Formula; Method; Remark; E_form [eV atom⁻¹]
amorphous Ga14Sb86; ML-r2SCAN+rVV10; a learned potential made the glass; 0.07
amorphous Ta85Hf9Ti6 oxide; ML-r2SCAN+rVV10; a learned potential made the glass; -3.10
amorphous Lu64Si36 oxide; ML-r2SCAN+rVV10; a learned potential made the glass; -3.47
amorphous Sr56Si37Ta7 oxynitride with 50% N; ML-r2SCAN+rVV10; a learned potential made the glass; -2.22
amorphous In0.83Si0.11Ga0.06O1.55; ML-r2SCAN+rVV10; a learned potential made the glass; -1.95
amorphous Hf0.95Si0.05Ox; ML-r2SCAN+rVV10; a learned potential made the glass; -3.70
amorphous Zr0.3Ta0.28Al0.23Si0.19O2.02; ML-r2SCAN+rVV10; a learned potential made the glass; -3.22
amorphous Ge0.11Sb0.07Te0.82; ML-r2SCAN+rVV10; a learned potential made the glass; 0.08
amorphous Ti0.68Ta0.16Zr0.16O2.08; ML-r2SCAN+rVV10; a learned potential made the glass; -3.31
amorphous Si96B4 oxide; ML-r2SCAN+rVV10; a learned potential made the glass; -2.95
amorphous Ge0.17Te0.56Se0.18S0.09; ML-r2SCAN+rVV10; a learned potential made the glass; -0.01
amorphous silicon lutetium oxynitride (Lu/(Si+Lu) = 0.23, N/(N+O) = 0.5); ML-r2SCAN+rVV10; a learned potential made the glass; -2.12
amorphous Te-Se (20 at.% Se, balance Te); ML-r2SCAN+rVV10; a learned potential made the glass; 0.12
amorphous Ti0.45In0.06Se0.49; ML-r2SCAN+rVV10; a learned potential made the glass; -0.93
amorphous Hf0.95N0.05 (mass density 2.383 g cm⁻³); ML-r2SCAN+rVV10; a learned potential made the glass; 0.08
amorphous Ta0.64Y0.3Hf0.06O2.17; ML-r2SCAN+rVV10; a learned potential made the glass; -3.32